Estimates for ideal, clean interfaces

Compound, Functional, Remark, Work of separation W_sep [J/m²]
TiAl(101)–W-terminated WC(0001) interface, surrogate r2SCAN+rVV10, "this method has passed no lab check, and failed one on pairs that react", 4.6
AgLaOS(001) covered by CuAu(110), surrogate r2SCAN+rVV10, this method failed a lab check: work of separation, 1.66
Re(10-11) covered by MnIr(101), surrogate r2SCAN+rVV10, -, 4.99
HfIr3(111) covered by ZrRh3(110), surrogate r2SCAN+rVV10, -, 4.56